ML estimates for possibly hypothetical materials.

cubic BaMoO$_{3}$(100) on top of rhombohedral Ba$_{3}$Nb$_{2}$O$_{8}$(0001)
functional: ML-r2SCAN+rVV10
remark: this method failed a lab check
work of separation: 1.34 J/m²

monoclinic niobium diantimonide (001) on top of tetragonal K$_{2}$MgH$_{4}$(001)
functional: ML-r2SCAN+rVV10
remark: this method failed a lab check
work of separation: 0.67 J/m²

C2/c Y2MoO6(110) on P63mc ZnO(11-20)
functional: ML-r2SCAN+rVV10
remark: this method failed a lab check
work of separation: 1.27 J/m²

I41/amd TiO2(112) on I4/mmm Ca2ZnN2(001)
functional: ML-r2SCAN+rVV10
remark: this method failed a lab check
work of separation: 0.90 J/m²

tetragonal titanium trialuminide (112) on top of orthorhombic Y$_{3}$TaO$_{7}$(100)
functional: ML-r2SCAN+rVV10
remark: this method failed a lab check
work of separation: 1.16 J/m²

tetragonal HgCdTe$_{2}$(001) [zincblende (100)] on top of hexagonal cadmium sulfide (11$\bar{2}$0)
functional: ML-r2SCAN+rVV10
remark: this method failed a lab check
work of separation: 0.34 J/m²

β-Co(110) on top of orthorhombic Na$_{2}$PtO$_{2}$(001)
functional: ML-r2SCAN+rVV10
remark: this method failed a lab check
work of separation: 1.11 J/m²

cubic barium oxide (100) on top of wurtzite-stannite Cu$_{2}$HgSiS$_{4}$(010), coincidence cell 2
functional: ML-r2SCAN+rVV10
remark: this method failed a lab check
work of separation: 0.52 J/m²

cubic strontium selenide (100) on top of orthorhombic barium zinc fluoride (110)
functional: ML-r2SCAN+rVV10
remark: this method failed a lab check
work of separation: 0.86 J/m²

Cmc21 SrBi2Ta2O9(110) on I4/mmm Sr3Ti2O7(001)
functional: ML-r2SCAN+rVV10
remark: this method failed a lab check
work of separation: 1.18 J/m²

tetragonal dimolybdenum nitride (101) on top of anosovite-type tantalum(V) nitride (001)
functional: ML-r2SCAN+rVV10
remark: this method failed a lab check
work of separation: 4.07 J/m²

trigonal selenium(10$\bar{1}$0) on top of half-Heusler TaRuSb(100)
functional: ML-r2SCAN+rVV10
remark: this method failed a lab check
work of separation: 2.25 J/m²

Cmcm Nb2B3(111) on Cmcm ZrSi2(021), fit 2
functional: ML-r2SCAN+rVV10
remark: this method failed a lab check
work of separation: 3.01 J/m²

β-Mg$_{2}$Si(110) on top of hexagonal potassium bismuthide (0001)
functional: ML-r2SCAN+rVV10
remark: this method failed a lab check
work of separation: 0.53 J/m²

I4/mcm RbN3(001) on P-6c2 BaTiSi3O9(0001)
functional: ML-r2SCAN+rVV10
remark: this method failed a lab check
work of separation: 1.07 J/m²

B2 NdHg(100) on top of cubic strontium titanate (100)
functional: ML-r2SCAN+rVV10
remark: this method failed a lab check
work of separation: 2.96 J/m²